Estimates, from a fitted model

# ML-estimated electron work function [eV]
Te0.8O0.2, 5.02
La1.19Ca1.81Mn2O7, 4.22
CuCaOF, 4.41
La0.72Sr0.28B6, 2.50
Bi4Te5As2Se4, 5.14
P6/mmm MgB1.97C0.03, 3.65
bismuth selenochloride, 5.16
Cmce P0.98Sb0.02, 4.22
Al1.98Si0.02O3, 4.92
EuSi3, 3.96
Ti0.9W0.1C, 4.21
TlBi0.9Sb0.1Te2, 4.77
GdAl0.7Si1.3, 3.82
P63/mmc Zn0.05Cd0.95, 4.08
ZnNiSb3, 4.63
Ba2Al, 2.26